Sc2IrAg in P4/mmm, (001) surface; ML-r²SCAN; E_ad of O using r²SCAN: -3.0 eV
HfZr5Nb6 in Immm, (001) surface; ML-RPBE; RPBE E_ad(OH): -2.0 eV